Estimates from a network trained on simulations (not simulated directly):

ML-HSE06 run on MgB2S4O16 (110) [Cmmm], from the bulk band edges finished: ionization energy = 10.8 eV
ML-r2SCAN+U run on Mn3P2O8 (10-2) [P2_1/c], from the bulk band edges finished: ionization energy = 6.7 eV
ML-r²SCAN run on LiTmS2 [R-3m], (10-17) surface, from the bulk band edges (remark: 4f levels left out) finished: ionization energy = 5.6 eV
ML-r²SCAN run on PrSeF (201) [P4/nmm], from the bulk band edges (remark: 4f levels left out) finished: ionization energy = 5.2 eV
ML-r2SCAN+rVV10 run on Sn2SmPrK2O8 (10-1) [P-1], from the bulk band edges (remark: 4f levels left out) finished: ionization energy = 5.2 eV
ML-HSE06 run on NbLaSr2O6 (111) [C2/m], from the bulk band edges finished: ionization energy = 6.5 eV
ML-HSE06 run on ScBO3 (101) [Pnma], from the bulk band edges finished: ionization energy = 8.2 eV
ML-HSE06 run on Sc2Ca2O5 (20-1) [C2/m], from the bulk band edges finished: ionization energy = 6.2 eV